These calculated values have been blurred a little, so none is exact.

Approximate HSE06 | the V(O)-Nb(Zr) complex in monoclinic ZrO2 (P21/c) | binding energy (positive if they attract) (between neutral defects) | about 0.71 eV
The approximate r²SCAN with HSE06 band edges result for the hole barrier of ScSi on Si (110), with segregated Zn (remark: this method failed its lab check) is about 0.56 eV.
Based on approximate HSE06, the binding energy (positive if they attract) (between neutral defects) for the N(i)-O(N) complex in w-AlN is estimated at 3.69 eV.
Checked the approximate HSE06 transition level below conduction band (+1/0) for the Zr(Hf)-La(Hf) complex in monoclinic HfO2 and got about 5.04 eV.
Result for the Sc(Zr)-C(O) complex in monoclinic ZrO2 (remark: C_O(+6) may not be converged; the host may rearrange around Sc_Zr(+1)), approximate HSE06 level, binding energy (positive if they attract) (Fermi level at the host's own trapped hole's level): about 0.92 eV.
The predicted migration barrier (in all three dimensions) for diffusion of the Re(Ti)-V(Ti) complex in rock-salt TiC (remark: The search reached its limit of time before it had tried every likely hop, so a lower path is likelier than usual; The C atoms round a vacancy of Ti can bond to each other in many ways, of which a search meets only some), using approximate r²SCAN, is 5.21 eV.
Using approximate r²SCAN+rVV10 with HSE06 band edges, we find that the hole barrier for Pt6Si5 (001) (P21/m)/La2O2Se (0001) (P-3m1) (remark: this method failed a lab check: a barrier's change between two metals on one substrate) is 2.87 eV.
Result for W in Al at 500 K, approximate r²SCAN level, free energy of segregation to grain boundaries: about -0.8 eV.
Evaluating the conduction band offset (Ge less Si0.25Ge0.75) for the interface of Ge on Si0.25Ge0.75(001) (remark: the alloy is an ordered stand-in) with approximate HSE06 gives 0.1 eV.
According to approximate HSE06, the energy relative to the main interface site (in place of Si, in the second atomic layer of Si) for As_Ge or As_Si at the interface between Si and the Si0.75Ge0.25(001) substrate (1.66×10¹⁴ per cm²) (remark: the alloy is an ordered stand-in) equals 0.02 eV.
In approximate r²SCAN+rVV10 with HSE06 band edges, the electron barrier associated with P-6m2 MoC(10-10) on F-43m ZnSe(100) (remark: this method failed a lab check: a barrier's change between two metals on one substrate) is 0.8 eV.
For the binding energy (positive if they attract) (between neutral defects) for the V(Ge)-As(Si) complex in zinc-blende Si0.5Ge0.5 (an ordered alloy) (remark: As_Si–v_Ge(0) can rearrange into a lower defect; v_Ge(0) can rearrange into a lower defect), the approximate HSE06 value is about 1.99 eV.
The entry for tellurium substituted for nitrogen at the interface of Al0.25Ga0.75N grown on GaN(0001) (2.85×10¹⁴ per cm²) records the approximate HSE06 shift of the band offsets (Al0.25Ga0.75N less GaN) as 0.11 eV.
Density functional theory with approximate r²SCAN+rVV10 with HSE06 band edges puts the hole barrier from the lower sheet into the upper for a bilayer with PtSeTe on top of ZrSSe (remark: unreliable, as it has next to no gap; this method failed a lab check: barrier for holes) at about -0.60 eV.
